A fitted model's guesses for materials that may not exist (not simulated directly):

a lutetium tantalate (010) [P2/c]/tungsten diselenide (0001) [P63/mmc] junction was studied in ML-r2SCAN+rVV10 (remark: this method failed a lab check), where its work of separation (WoS) equals 0.3 J/m².

Within ML-r2SCAN+rVV10, Na24Er7SbBr48 (P-1) (remark: 4f levels left out) is found to have an estimated E_gap of 3.6 eV.